Values estimated by a neural network (not first-principles results):

Be₄Te₂Se₆S₃O₉ (P2₁/c, monoclinic)
functional: ML-r²SCAN shifted to the HSE06 gap
589 nm absorption coefficient due to k-conserving transitions: 1.5 per μm

Zn2SiGeH2Br2 (Pm)
functional: ML-r²SCAN shifted to the HSE06 gap + spin-orbit coupling
589 nm absorption coefficient due to k-conserving transitions: 0.6 per μm

RuScRa₂O₆ (Fm-3m, cubic)
functional: ML-r²SCAN shifted to the HSE06 gap
589 nm absorption coefficient due to k-conserving transitions: 0.0 per μm

MgCa₄O₅ (R-3m, rhombohedral)
functional: ML-r²SCAN+U+rVV10 shifted to the HSE06 gap
589 nm absorption coefficient due to k-conserving transitions: 0.0 per μm

Ag2LaO4 (C2/c)
functional: ML-r²SCAN shifted to the HSE06 gap
589 nm absorption coefficient due to k-conserving transitions: 24.3 per μm

Rb5Tl10TeS2Br3F6 (Immm)
functional: ML-r²SCAN+rVV10 shifted to the HSE06 gap
589 nm absorption coefficient due to k-conserving transitions: 0.8 per μm

SrAl2Te4 (I422)
functional: ML-r²SCAN+rVV10 shifted to the HSE06 gap
589 nm absorption coefficient due to k-conserving transitions: 0.0 per μm

C12H9Br2PO2S (P-1)
functional: ML-r²SCAN+rVV10 shifted to the HSE06 gap
589 nm absorption coefficient due to k-conserving transitions: 0.0 per μm

SnInTe₃ (P-31m, trigonal)
functional: ML-r²SCAN+rVV10 shifted to the HSE06 gap
589 nm absorption coefficient due to k-conserving transitions: 25.6 per μm

USnCs₂Cl₈ (P2/m, monoclinic)
functional: ML-r²SCAN+rVV10 shifted to the HSE06 gap
589 nm absorption coefficient due to k-conserving transitions: 0.0 per μm

WRb₄O₅ (I4, tetragonal)
functional: ML-r²SCAN shifted to the HSE06 gap
589 nm absorption coefficient due to k-conserving transitions: 0.0 per μm

Rb2ThF6 (Immm)
functional: ML-r²SCAN shifted to the HSE06 gap
589 nm absorption coefficient due to k-conserving transitions: 0.0 per μm

Eu₂Te₃O₈ (C2/c, monoclinic)
functional: ML-r²SCAN+rVV10 shifted to the HSE06 gap
589 nm absorption coefficient due to k-conserving transitions: 0.8 per μm

Mo₂InVCa₂F₁₈ (Pm, monoclinic)
functional: ML-r²SCAN+U shifted to the HSE06 gap
589 nm absorption coefficient due to k-conserving transitions: 0.0 per μm

GaCSO₃F₃ (P-1, triclinic)
functional: ML-r²SCAN+rVV10 shifted to the HSE06 gap
589 nm absorption coefficient due to k-conserving transitions: 0.0 per μm

MoMgLiF₆ (P-31c, trigonal)
functional: ML-r²SCAN+U shifted to the HSE06 gap
589 nm absorption coefficient due to k-conserving transitions: 0.0 per μm

Si₆H₂₄PtC₁₄N₈Cl₁₀ (P2₁/m, monoclinic)
functional: ML-r²SCAN+rVV10 shifted to the HSE06 gap
589 nm absorption coefficient due to k-conserving transitions: 0.0 per μm

Sr₂GeSe₄ (P2₁/m, monoclinic)
functional: ML-r²SCAN+rVV10 shifted to the HSE06 gap
589 nm absorption coefficient due to k-conserving transitions: 0.0 per μm

CdRb₃K₃Cl₈ (R-3m, rhombohedral)
functional: ML-r²SCAN+rVV10 shifted to the HSE06 gap
589 nm absorption coefficient due to k-conserving transitions: 0.0 per μm

MnCsSbCl₆ (P312, trigonal)
functional: ML-r²SCAN+U+rVV10 shifted to the HSE06 gap
589 nm absorption coefficient due to k-conserving transitions: 0.0 per μm

NpBiSc₂O₆ (Fm-3m, cubic)
functional: ML-r²SCAN shifted to the HSE06 gap
589 nm absorption coefficient due to k-conserving transitions: 0.3 per μm

PuCl₂I₂ (P-3m1, trigonal)
functional: ML-r²SCAN+rVV10 shifted to the HSE06 gap
589 nm absorption coefficient due to k-conserving transitions: 13.3 per μm

Ga₅As₃S₃ (Pmm2, orthorhombic)
functional: ML-r²SCAN+rVV10 shifted to the HSE06 gap
589 nm absorption coefficient due to k-conserving transitions: 0.4 per μm

Li2MgSe2 (P-3m1)
functional: ML-r²SCAN+rVV10 shifted to the HSE06 gap
589 nm absorption coefficient due to k-conserving transitions: 0.0 per μm

Si₇H₇N₅O₃ (P1, triclinic)
functional: ML-r²SCAN+rVV10 shifted to the HSE06 gap
589 nm absorption coefficient due to k-conserving transitions: 0.0 per μm

C₆H₆BrN₅ (P2₁, monoclinic)
functional: ML-r²SCAN+rVV10 shifted to the HSE06 gap
589 nm absorption coefficient due to k-conserving transitions: 0.0 per μm

Co₂Ba₄TeSO₁₂ (Fm-3m, cubic)
functional: ML-r²SCAN shifted to the HSE06 gap
589 nm absorption coefficient due to k-conserving transitions: 0.0 per μm

Mn₆O₇I₅ (Cm, monoclinic)
functional: ML-r²SCAN+U shifted to the HSE06 gap
589 nm absorption coefficient due to k-conserving transitions: 10.8 per μm

C₁₆H₁₄I₂Po₃ (P2₁, monoclinic)
functional: ML-r²SCAN+rVV10 shifted to the HSE06 gap
589 nm absorption coefficient due to k-conserving transitions: 0.0 per μm

Sr16Np8Sc7AlO48 (Fm-3m)
functional: ML-r²SCAN shifted to the HSE06 gap
589 nm absorption coefficient due to k-conserving transitions: 0.0 per μm

SrGa2(P2O7)2 (P-1)
functional: ML-r²SCAN+U shifted to the HSE06 gap
589 nm absorption coefficient due to k-conserving transitions: 0.0 per μm

RbUO3F (P21/m)
functional: ML-r²SCAN+rVV10 shifted to the HSE06 gap
589 nm absorption coefficient due to k-conserving transitions: 0.0 per μm